Estimated by a model fitted to DFT

* Hf0.5Zr0.5O2 in hafnia's polar orthorhombic form, with Hf and Zr in alternate (001) planes, Ga_Hf substitution next to Se in place of one O atom: ML-predicted HSE06 (remark: shallow levels aren't counted) +1/-1 level, VBM-referenced 2.1 eV